Estimates for ideal, clean interfaces

At the ML-r2SCAN+rVV10 level, the hexagonal Ta2GaC (0001)/cubic LaPt2 (111) interface shows a work of separation of 3.68 J m⁻².

At the ML-r2SCAN+rVV10 level, the orthorhombic BaAg2 (011)/orthorhombic InPO4 (001) interface (remark: this method failed a lab check: work of separation) shows a work of separation of 2.6 J m⁻².

According to ML-r2SCAN+rVV10, P4/mmm CoPt(101) on Pnma YScO3(100) (remark: this method failed a lab check: work of separation) has a work of separation of 1.38 J m⁻².

At the ML-r2SCAN+rVV10 level, the rhombohedral BaTiO3 (11-20)/tetragonal CuAlSe2 (103) interface shows a work of separation of 0.72 J m⁻².

According to ML-r2SCAN+rVV10, the rock-salt ThP (100)/L12 CuAu3 (110) interface has a work of separation of 2.06 J m⁻².

According to ML-r2SCAN+rVV10, the cubic TiC (100)/B20 PdGa (100) interface has a work of separation of 1.96 J m⁻².

At the ML-r2SCAN+rVV10 level, Os(0001) on Ta2Si(112) (CuAl2 structure) (remark: this method has passed no lab check, and failed one on pairs that react) shows a work of separation of 5.13 J m⁻².

According to ML-r2SCAN+rVV10, the K (110)/ruthenium diboride-structured RuB2 (210) interface (remark: this method has passed no lab check, and failed one on pairs that react) has a work of separation of 1.35 J m⁻².

According to ML-r2SCAN+rVV10, the Ag (111)/cubic perovskite-structured SrVO3 (110) interface (remark: this method has passed no lab check, and failed one on pairs that react) has a work of separation of 0.78 J m⁻².

At the ML-r2SCAN+rVV10 level, the fcc Co (110)/orthorhombic BaPdS2 (110) interface (remark: this method failed a lab check: work of separation) shows a work of separation of 1.61 J m⁻².

According to ML-r2SCAN+rVV10, Pm-3m NbRh3(111) on P42/mnm Ti2N(210) has a work of separation of 4.43 J m⁻².

At the ML-r2SCAN+rVV10 level, the trigonal BaSb2O6 (10-12)/tetragonal ZnGeP2 (100) interface shows a work of separation of 1.87 J m⁻².

According to ML-r2SCAN+rVV10, the CsCl-type HoHg (110)/orthorhombic YF3 (010) interface (remark: this method failed a lab check: work of separation) has a work of separation of 0.77 J m⁻².

At the ML-r2SCAN+rVV10 level, the CsCl-type PrHg (110)/tetragonal CuGaS2 (103) interface (remark: this method failed a lab check: work of separation) shows a work of separation of 1.98 J m⁻².

According to ML-r2SCAN+rVV10, I4/mcm Mo5Ge3(110) on Pm-3m LaPb3(110) has a work of separation of 2.24 J m⁻².

At the ML-r2SCAN+rVV10 level, the hexagonal Ti (0001)/hexagonal La (0001) interface shows a work of separation of 2.81 J m⁻².

At the ML-r2SCAN+rVV10 level, P63/mmc La(0001) on R-3 CrBr3(0001) (remark: this method failed a lab check: work of separation) shows a work of separation of 0.78 J m⁻².

According to ML-r2SCAN+rVV10, the cubic PbTe (111)/α-Mg3Sb2 (0001) interface has a work of separation of 0.89 J m⁻².

At the ML-r2SCAN+rVV10 level, the rock-salt LiH (100)/SnSe (111) [Cmcm] interface shows a work of separation of 0.39 J m⁻².

At the ML-r2SCAN+rVV10 level, the wurtzite CuI (10-10)/rhombohedral InSe (0001) interface shows a work of separation of 0.17 J m⁻².

At the ML-r2SCAN+rVV10 level, the CuAu (101)/rock salt-structured NaF (110) interface (remark: this method failed a lab check: a work of adhesion's change between two substrates) shows a work of separation of 0.6 J m⁻².

At the ML-r2SCAN+rVV10 level, Pmn21 Ag3PSe4(010) on I4/mmm Ca4P2O(101) shows a work of separation of 1.07 J m⁻².

According to ML-r2SCAN+rVV10, the rhombohedral HgIn (11-20)/tetragonal V8N (100) interface has a work of separation of 2.99 J m⁻².

According to ML-r2SCAN+rVV10, the rock-salt LaBi (100)/TiSi2 (010) [Cmcm] interface has a work of separation of 1.49 J m⁻².

According to ML-r2SCAN+rVV10, the B2 HoMg (110)/cubic Dy2O3 (110) interface (remark: this method failed a lab check: work of separation) has a work of separation of 1.97 J m⁻².

At the ML-r2SCAN+rVV10 level, the tetragonal FePd (001)/tetragonal CoPt (001) interface shows a work of separation of 6.01 J m⁻².

At the ML-r2SCAN+rVV10 level, the tetragonal Nb5Te4 (110)/cubic RuAl (111) interface shows a work of separation of 2.58 J m⁻².

At the ML-r2SCAN+rVV10 level, the orthorhombic Zr3AlN (010)/cubic NaF (100) interface (remark: this method failed a lab check: work of separation) shows a work of separation of 0.8 J m⁻².

According to ML-r2SCAN+rVV10, the C15 HfMo2 (100)/C15 YPt2 (100) interface has a work of separation of 5.11 J m⁻².

At the ML-r2SCAN+rVV10 level, Pnma PtGe(001) on Fm-3m Pd(111) shows a work of separation of 3.2 J m⁻².

According to ML-r2SCAN+rVV10, R-3m PdCoO2(0001) on P-3m1 TiS2(0001) (remark: this method failed a lab check: work of separation) has a work of separation of 2.75 J m⁻².

At the ML-r2SCAN+rVV10 level, the fcc Cu (100)/tetragonal Pd4S (001) interface shows a work of separation of 3.66 J m⁻².